Machine-learning estimates, not calculations

Compound, Theory, Remark, Work of separation [J/m²]
bcc Ta(110) covered by cubic Pd3Sn(110), estimated r²SCAN+rVV10, -, 4.4
film of Ni(111) on Al-terminated Ti2AlN(0001), estimated r²SCAN+rVV10, "this method has passed no lab check, and failed one on pairs that react", 4.5
film of Ca(001) on LaAlO3(10−10), estimated r²SCAN+rVV10, this method failed a lab check: a work of adhesion's change between two substrates, 1.1
tetragonal YPO4(110) covered by fcc Al(110), estimated r²SCAN+rVV10, this method failed a lab check: work of separation, 0.8
tetragonal HgI2(001) covered by cubic TiCoSb(110), estimated r²SCAN+rVV10, -, 1.5
orthorhombic Ag5SbS4(110) covered by rhombohedral Bi2GeTe4(0001), estimated r²SCAN+rVV10, -, 0.3
film of Rh(111) on CoSi2(110), estimated r²SCAN+rVV10, "this method has passed no lab check, and failed one on pairs that react", 4.6
monoclinic MgV2O6(001) covered by orthorhombic YSi(111), estimated r²SCAN+rVV10, this method failed a lab check: work of separation, 1.7
hexagonal TiB2(10-12) covered by hexagonal NdGa2(0001), estimated r²SCAN+rVV10, -, 3.3
hexagonal PtSb(10-10) covered by cubic CoAl(110), estimated r²SCAN+rVV10, -, 2.5
Pm-3m ErMg(100) on I4/mcm Ta2B(001), estimated r²SCAN+rVV10, -, 3.5
cubic YPd3(111) covered by tetragonal SrNb4O6(001), estimated r²SCAN+rVV10, -, 1.5
film of V(110) on HfSiO4(101), estimated r²SCAN+rVV10, this method failed a lab check: a work of adhesion's change between two substrates, 2
cubic BeS(111)B covered by monoclinic TaAs2(10-1), estimated r²SCAN+rVV10, this method failed a lab check: work of separation, 0.6
Fm-3m Ir(100) on R-3c AlF3(01-12), estimated r²SCAN+rVV10, this method failed a lab check: work of separation, 0.4
β-ThCl4(001) covered by cubic ScAl3(100), estimated r²SCAN+rVV10, this method failed a lab check: work of separation, 0.6
TaN(10-10) (P-62m) covered by hexagonal YCu5(10-10), estimated r²SCAN+rVV10, -, 4.1
CaCu5-type ThIr5(10-10) covered by fcc Pt(110), estimated r²SCAN+rVV10, -, 4.6
Cmc21 Bi2GeO5(110) on P63/mmc LaSeF(10-12), estimated r²SCAN+rVV10, -, 1.5
orthorhombic Te2SO7(010) covered by perovskite SrBiO3(010), estimated r²SCAN+rVV10, -, 0.4
tetragonal Hf2Si(101) covered by body-centered tetragonal In(001), estimated r²SCAN+rVV10, -, 2.3
PbFCl-type BaHCl(001) covered by fcc Ac(110), estimated r²SCAN+rVV10, this method failed a lab check: work of separation, 0.3
I4/mmm TiAl3(101) on Pnnm CrB4(001), estimated r²SCAN+rVV10, -, 4.4
Fddd TiSi2(111) on P63/mmc PtSb(10-10), estimated r²SCAN+rVV10, -, 1.8
triclinic In4Sn3O12(001) covered by rhombohedral GaF3(0001), estimated r²SCAN+rVV10, -, 1.4
tetragonal NbAs(001) covered by orthorhombic Ag3Sn(001), estimated r²SCAN+rVV10, -, 2.9
trigonal SiO2(10-11) covered by cubic NbO(110), estimated r²SCAN+rVV10, this method failed a lab check: work of separation, 2.6
trigonal MgAl2C2(0001) covered by tetragonal Ti2N(110), estimated r²SCAN+rVV10, this method failed a lab check: work of separation, 2.7
Pm-3m ScRh3(111) on Fd-3m YIr2(111), estimated r²SCAN+rVV10, -, 4.4
tetragonal PtS(001) covered by fcc Cu(111), estimated r²SCAN+rVV10, this method failed a lab check: work of separation, 1.6
P-3m1 Ta2C(0001) on P6/mmm NbB2(10-11), estimated r²SCAN+rVV10, -, 4.8
rhombohedral InSe(0001) covered by tetragonal SnF4(001), estimated r²SCAN+rVV10, -, 0.1